These calculated values have been blurred a little, so none is exact

At the approximate HSE06 level, F substituting for O paired with Hf on the Al site in α-Al2O3 shows a ε(0/-1) referenced to the valence band edge of 7.06 eV.
At the approximate HSE06 level, substitutional nitrogen on the carbon sublattice beside beryllium replacing a silicon atom in 4H-SiC shows a 0/-1 level, VBM-referenced of 0.59 eV.
At the approximate HSE06 level, F at an O site in monoclinic HfO2 shows a transition level above valence band (+1/0) of 5.21 eV.
According to approximate HSE06, the S-on-Si substitution next to one Se atom in place of a host Si atom in diamond cubic Si has a binding energy with pair and constituents neutral of 2.15 eV.